compound; space group; case; theory; formation energy E_f [eV]
Zn2Ga2Fe4S11; I-4; neutral vacant sulfur site (VS), sulfur-rich environment; ML-r2SCAN+rVV10; 2.59